Approximate values: calculated results with some random noise added.

Applied to SrTiO<sub>3</sub>(100) grown on WO<sub>3</sub>(001), approximate r²SCAN+rVV10 with HSE06 band edges gives the conduction band discontinuity ΔE<sub>c</sub> (positive if higher in SrTiO<sub>3</sub>) as about 4.6 eV.
We consider CaGeN<sub>2</sub>(100) grown on Bi<sub>4</sub>Ge<sub>3</sub>O<sub>12</sub>(110), for which the approximate r²SCAN+rVV10 with HSE06 band edges conduction band discontinuity ΔE<sub>c</sub> (positive if higher in CaGeN<sub>2</sub>) is about 1.55 eV.
When P4/nmm TmOI(001) on Fm-3m Na2O(111) (remark: 4f levels left out) is treated with approximate r²SCAN+rVV10 with HSE06 band edges, the conduction band discontinuity ΔE<sub>c</sub> (positive if higher in TmOI) is -2.2 eV.
Result for NbO<sub>2</sub>(101) grown on Si(111), approximate r²SCAN+rVV10 with HSE06 band edges level, conduction band discontinuity ΔE<sub>c</sub> (positive if higher in NbO<sub>2</sub>): about -0.10 eV.
In the approximate r²SCAN+rVV10 with HSE06 band edges description of RbN<sub>3</sub>(112) grown on Bi<sub>2</sub>O<sub>2</sub>Se(103), the conduction band discontinuity ΔE<sub>c</sub> (positive if higher in RbN<sub>3</sub>) is 3.28 eV.
System: HfSe<sub>2</sub>(0001) grown on hexagonal CdS(11-20); functional: approximate r²SCAN+rVV10 with HSE06 band edges; conduction band discontinuity ΔE<sub>c</sub> (positive if higher in HfSe<sub>2</sub>): -0.60 eV.
Going by approximate r²SCAN+rVV10 with HSE06 band edges, the conduction band discontinuity ΔE<sub>c</sub> (positive if higher in Ca<sub>3</sub>V<sub>2</sub>O<sub>8</sub>) for C2/m Ca3V2O8(100) on P3221 SiO2(10-10) should be -1.8 eV.
The approximate r²SCAN+rVV10 with HSE06 band edges data give the conduction band discontinuity ΔE<sub>c</sub> (positive if higher in BaPdS<sub>2</sub>) for BaPdS<sub>2</sub>(110) grown on RbSmO<sub>2</sub>(0001) (remark: 4f levels left out) as about -3.42 eV.
Based on approximate r²SCAN+rVV10 with HSE06 band edges, the conduction band discontinuity ΔE<sub>c</sub> (positive if higher in PbTe) for PbTe(100) grown on Ba<sub>2</sub>ZnBi<sub>2</sub>(010) is estimated at about -0.05 eV.
Modelling BiScO<sub>3</sub>(010) grown on CaZrO<sub>3</sub>(001) with approximate r²SCAN+rVV10 with HSE06 band edges, one finds that the conduction band discontinuity ΔE<sub>c</sub> (positive if higher in BiScO<sub>3</sub>) is about -1.42 eV.
With approximate r²SCAN+rVV10 with HSE06 band edges, the conduction band discontinuity ΔE<sub>c</sub> (positive if higher in InSe) for InSe(0001) [P6<sub>3</sub>/mmc] grown on SnS<sub>2</sub>(0001) is about 0.21 eV.
For reference, the approximate r²SCAN+rVV10 with HSE06 band edges conduction band discontinuity ΔE<sub>c</sub> (positive if higher in YN) for Fm-3m YN(100) on I4/mmm Ca4Bi2O(001) is about -1.2 eV.
The approximate r²SCAN+rVV10 with HSE06 band edges result for the conduction band discontinuity ΔE<sub>c</sub> (positive if higher in ZnTe) of ZnTe(110) grown on Lu<sub>2</sub>O<sub>3</sub>(110) is about -0.9 eV.
Entry for Imma SiB3(010) on Pbca ZnSb(010): approximate r²SCAN+rVV10 with HSE06 band edges conduction band discontinuity ΔE<sub>c</sub> (positive if higher in SiB<sub>3</sub>) = about 0.96 eV.
For SrHfO<sub>3</sub>(010) grown on PbS(100), the approximate r²SCAN+rVV10 with HSE06 band edges conduction band discontinuity ΔE<sub>c</sub> (positive if higher in SrHfO<sub>3</sub>) is about 2.79 eV.
The approximate r²SCAN+rVV10 with HSE06 band edges result for the conduction band discontinuity ΔE<sub>c</sub> (positive if higher in Ba<sub>2</sub>TiO<sub>4</sub>) of Ba<sub>2</sub>TiO<sub>4</sub>(001) grown on Zr<sub>3</sub>GeO<sub>8</sub>(101) is about 0.16 eV.
System: Pbca HfO2(001) on R-3c AlF3(01-12); functional: approximate r²SCAN+rVV10 with HSE06 band edges; conduction band discontinuity ΔE<sub>c</sub> (positive if higher in HfO<sub>2</sub>): -1.43 eV.
Entry for I4/mmm Ca2ZnN2(001) on P63/mmc MoTe2(0001): approximate r²SCAN+rVV10 with HSE06 band edges conduction band discontinuity ΔE<sub>c</sub> (positive if higher in Ca<sub>2</sub>ZnN<sub>2</sub>) = about 1.0 eV.
